Learned estimates of DFT results for real and hypothetical materials:

In0.1875Al0.125Ga0.6875As0.625P0.375/GaP heterostructure (substrate: GaAs(001)) by ML-HSE06 + spin-orbit coupling (remark: this method failed a lab check) => ΔEc (GaP relative to In0.1875Al0.125Ga0.6875As0.625P0.375) -0.12 eV
SrCu [P6_3/mmc, no. 194] by ML-r2SCAN+rVV10 (remark: without LO-TO splitting) => highest phonon wavenumber at q = 0 (without LO–TO splitting) 177 cm⁻¹
Sc12MgCo5(015) surface [Immm, no. 71] by ML-r2SCAN => E_surf 1.39 J/m2
MoS2H2 [P63/mmc], (10-10) surface by ML-r2SCAN+rVV10 => VBM depth below vacuum 5.23 eV
Ba6Al12O23(O2) [C2, no. 5] by ML-r2SCANh (remark: without LO-TO splitting) => highest phonon wavenumber at q = 0 (without LO–TO splitting) 982 cm⁻¹
SrAuNi [Pnma, no. 62], Au–Ni antisite pair, charge: 0 by ML-r2SCAN => formation energy of a close antisite pair 0.15 eV
RbNaZnO2 [C2/c, no. 15] by ML-r2SCAN => ion-clamped dielectric constant 3.18
Ti6TaRh5 [Immm, no. 71] by ML-r2SCAN => Drude plasma frequency 3.46 eV
interface between NiSi2 and β-Ga2O3 (100) by ML-r2SCAN => interface energy E_int 0.50 J/m2
Ag (111) on a zabuyelite-type Li2CO3 (001) substrate by ML-r2SCAN+rVV10 with HSE06 band edges => electron injection barrier 3.86 eV
GaSb/In0.125Ga0.875As0.5625P0.4375 heterostructure (substrate: GaAs(001)) by ML-HSE06 + spin-orbit coupling (remark: this method failed a lab check) => ΔEv (GaSb relative to In0.125Ga0.875As0.5625P0.4375) 1.29 eV
interface between Pd5B2 and H-terminated diamond (110) by ML-r2SCAN with HSE06 band edges (remark: this method failed a lab check) => electron injection barrier 4.85 eV
cubic YH2 (111)/tetragonal CuGaSe2 (110) interface by ML-r2SCAN+rVV10 with HSE06 band edges (remark: this method failed a lab check) => electron injection barrier 0.21 eV
SiTeSe glass (atomic ratio Si:Te:Se = 4:42:54) by ML-r2SCAN+rVV10 (remark: a learned potential made the glass) => modulus of elasticity 15.8 GPa
Co32Ni15Be [Cm] by ML-r2SCAN => estimated VBM–CBM gap 0.00 eV
Ta3Cu [Pm-3n, no. 223] by ML-r2SCAN => B0 201 GPa
interface between Er2Pt and 6H-SiC (000-1) by ML-r2SCAN with HSE06 band edges (remark: this method failed a lab check; 4f levels left out) => electron injection barrier 1.53 eV
Y3Cu4Si4 [Immm, no. 71] by ML-r2SCAN => Drude plasma frequency 3.27 eV
Si–Ta–Y–O–N glass (24.9 at.% Si, 9 at.% Ta, 2.2 at.% Y, 40.9 at.% O and 23 at.% N) by ML-r2SCAN (remark: a learned potential made the glass) => estimated bandgap with tail states 2.50 eV
Mn2ScSnO6 [Fm-3m, no. 225] by ML-HSE06 => estimated VBM–CBM gap 0.65 eV
BPd7Sb2 [R-3m, no. 166] by ML-r2SCAN => estimated VBM–CBM gap 0.00 eV
In0.5Ga0.5As0.9375Sb0.0625/In0.25Al0.75P heterostructure (substrate: GaAs(110)) by ML-HSE06 + spin-orbit coupling (remark: this method failed a lab check) => ΔEv (In0.5Ga0.5As0.9375Sb0.0625 relative to In0.25Al0.75P) 1.17 eV
ZrPd2Sn [P6_3/mmc, no. 194] by ML-r2SCAN => Drude plasma frequency 3.86 eV
P2/c InNbO4(010) on R-3c Al2O3(0001) by ML-r2SCAN+rVV10 (remark: this method failed a lab check) => interface separation energy 1.99 J/m2